| compound | symmetry | functional | lowest principal unscreened plasma frequency [eV] |
|---|---|---|---|
| iridium telluride (Ir2Te3) | R-3c, #167 | ML-r2SCAN meta-GGA | 1.34 |
| tantalum molybdenum antimonide (Ta6Mo5Sb) | Immm, #71 | ML-r2SCAN meta-GGA | 3.25 |
| La3Sn5 | Cmmm | ML-r2SCAN meta-GGA | 2.95 |
| Ag6Au5Fe | Immm | ML-r2SCAN meta-GGA | 5.79 |
| cobalt monohydride (CoH) | P63/mmc, #194 | ML-r2SCAN meta-GGA | 5.03 |
| Sc4S3Se | Cmmm | ML-r2SCAN meta-GGA | 3.59 |
| Ce2Co7SiB8 | P42/nmc | ML-r2SCAN meta-GGA | 1.47 |
| erbium manganese silicide (ErMn2Si2) | I4/mmm, #139 | ML-r2SCAN meta-GGA | 2.91 |
| strontium magnesium oxide (SrMgO) | P-62m, #189 | ML-r2SCAN meta-GGA | 1.59 |
| Cr-Mn-Al compound Cr3MnAl2 | P4mm, #99 | ML-r2SCAN meta-GGA | 1.28 |
| Nb-W-Mo-Bi compound Nb4WMo2Bi | P-42m, #111 | ML-r2SCAN meta-GGA | 2.99 |
| Hf-Ni-Ga compound HfNi4Ga3 | P4/mmm, #123 | ML-r2SCAN meta-GGA | 4.59 |
| Ca2Mn2Si2C | I4/mmm, #139 | ML-r2SCAN+rVV10 | 1.62 |
| gold indium antimonide (AuInSb2) | P2/m, #10 | ML-r2SCAN+rVV10 | 5.22 |
| Sc4Ni4AgIr | P4/mmm | ML-r2SCAN meta-GGA | 3.80 |
| Mg-Zn-Ag-Pd compound MgZn6AgPd8 | P63/mmc, #194 | ML-r2SCAN meta-GGA | 5.01 |
| magnesium palladium phosphide (MgPd5P2) | Immm, #71 | ML-r2SCAN meta-GGA | 3.52 |
| Ti-Au-Sn compound Ti2Au3Sn | Ibam, #72 | ML-r2SCAN meta-GGA | 2.06 |
| Tm-Mg-Pt compound Tm2MgPt | P4/mmm, #123 | ML-r2SCAN meta-GGA | 4.17 |
| Cr3Fe2Te30Mo10 | Cc | ML-r2SCAN meta-GGA | 0.61 |
| Ba2Te3ZnGa4 | P-4m2, #115 | ML-r2SCAN meta-GGA | 1.13 |
| Zr-Hf-Rh compound Zr6HfRh5 | P4mm, #99 | ML-r2SCAN meta-GGA | 3.66 |
| CaScNi2As2 | P63/mmc | ML-r2SCAN meta-GGA | 2.26 |
| Y6Sn2AsTe3 | C2/m, #12 | ML-r2SCAN+rVV10 | 2.75 |
| Fe-In-Sn compound Fe6In2Sn | P42/mnm, #136 | ML-r2SCAN meta-GGA | 4.32 |
| Na3Cl | P4/mmm | ML-r2SCAN+rVV10 | 1.10 |
| Cr6P2W3 | Cmcm, #63 | ML-r2SCAN meta-GGA | 1.81 |
| Ti2Ga3SiNi2Os | P-62m, #189 | ML-r2SCAN meta-GGA | 1.67 |
| V-Ni-Pd compound V2Ni2Pd | P4/mbm, #127 | ML-r2SCAN meta-GGA | 2.43 |
| La3Ag6Au2 | C2/m | ML-r2SCAN meta-GGA | 2.97 |
| Cr3AsN | P-4m2, #115 | ML-r2SCAN meta-GGA | 2.07 |
| La2C2Pt | C2/c | ML-r2SCAN meta-GGA | 1.74 |